Learned estimates of DFT results for real and hypothetical materials (not simulated directly):

monoclinic NaBiP2Ir2Se4 in No. 5 was studied in ML-r²SCAN, where its hole effective mass m_h* equals 0.7 mₑ. triclinic Zr4Li3F19 in No. 2 was studied in ML-r²SCAN, where its hole effective mass m_h* equals 24 mₑ. Within ML-r2SCAN+U, monoclinic PdNiCsF6 in No. 9 is found to have a hole effective mass m_h* of 11 mₑ. Within ML-r2SCAN+rVV10, monoclinic Bi2MgK2S6 in No. 14 is found to have a hole effective mass m_h* of 1.5 mₑ. Within ML-r2SCAN+rVV10, hexagonal Ca8O9 in No. 190 is found to have a hole effective mass m_h* of 2.5 mₑ. RbSbS3 in P21 was studied in ML-r2SCAN+rVV10, where its hole effective mass m_h* equals 1.7 mₑ. tetragonal UNa2H6 in No. 136 was studied in ML-r2SCAN+U, where its hole effective mass m_h* equals 12 mₑ. triclinic Ba2H8Ru5I4O3 in No. 2 was studied in ML-r2SCAN+rVV10, where its hole effective mass m_h* equals 4 mₑ. Within ML-r²SCAN, orthorhombic MoTaCsS6 in No. 74 is found to have a hole effective mass m_h* of 1.1 mₑ. Within ML-r2SCAN+U, trigonal Np2CaK3O9 in No. 156 is found to have a hole effective mass m_h* of 16 mₑ. Within ML-r²SCAN, Fr3Na2RbF6 in C2/m is found to have a hole effective mass m_h* of 5 mₑ. rhombohedral PbCs4F6 in No. 167 was studied in ML-r²SCAN, where its hole effective mass m_h* equals 7 mₑ. monoclinic AuKRbP in No. 11 was studied in ML-r2SCAN+rVV10, where its hole effective mass m_h* equals 2.6 mₑ. tetragonal Cr2ScKO8 in No. 109 was studied in ML-r²SCAN, where its hole effective mass m_h* equals 5 mₑ. KHg(FN)2I in Cmcm was studied in ML-r2SCAN+rVV10, where its hole effective mass m_h* equals 1.8 mₑ. orthorhombic LaBaKSiO5 in No. 46 was studied in ML-r²SCAN, where its hole effective mass m_h* equals 2.2 mₑ.